Properties predicted by machine learning for known or invented materials.

formula	symmetry	method	predicted band gap [eV]
ZrNbV5ReSb	F-43m	ML-DFT (r2SCAN)	0.0
TaRu2Be	Fm-3m	ML-DFT (r2SCAN)	0.0
CuInZrTe4	P2/m	ML-DFT (r2SCAN)	0.0
CuZrCoS2 (copper zirconium cobalt sulfide)	C2/m, No. 12	ML-DFT (r2SCAN)	0.0
Sc-Mg-Pd compound ScMg3Pd3	R3m, No. 160	ML-DFT (r2SCAN)	0.0
YCuZrTe4 (yttrium copper zirconium telluride)	Imma, No. 74	ML-DFT (r2SCAN)	0.0
Rh-Zn-Be compound RhZnBe4	Cmmm, No. 65	ML-DFT-PBEsol	0.0
Fe3Co2P30Pt5	P2/c, No. 13	ML-DFT (r2SCAN)	0.0